Estimates, from a fitted model

# ML-estimated thermal expansion coefficient [10⁻⁶ K⁻¹]; ML-estimated polycrystalline Young's modulus [GPa]; ML-estimated formation enthalpy [eV/atom]
Ni0.67S1.3Te0.7 = 15, 73, -0.28
TiTcF6 (Pm-3m, cubic) = 3.8, 69, -2.90
LaGe2Rh2 = 12, 164, -0.92
Zr3PbO8 = 7.7, 161, -3.07
VO0.11N0.89 = 9, 355, -1.21
Zr2TeAl = 10, 138, -0.80
Rb3Gd2V3W4O24 = 10, 77, -2.58
Ca2CoHC3 = 13, 101, -0.28
Ni2O3 = 10, 194, -1.02
Zr0.9Hf0.1O2 = 7.5, 244, -3.82
Fe0.22Co0.78 = 10, 200, -0.05
Sr0.9Eu0.1 = 24, 14.1, -0.04
Tl2BaMo2O8 = 19, 42.5, -2.05
Mn3In0.95Zn0.05N0.89 = 15, 169, -0.30
Fe7Ru = 11, 215, 0.02
V1.94Ni0.06InC = 10, 226, -0.37
NdO2 = 12, 165, -3.24
ScSbO4 = 4.3, 256, -2.65
PFeTe = 10, 246, -0.32
CsZnP = 20, 59, -0.54
IF3 = 35, 22.8, -1.33
Ni0.29Zn0.71S = 10, 80, -0.79
Na2ZnS2 = 24, 45.6, -1.19
Ir3V0.05W0.95 = 6.0, 532, -0.32